{"compound": "Rb2In2(Se4O10)(SeO3)2", "space_group": "P-1", "method": "ML-r2SCAN", "static dielectric constant": 8}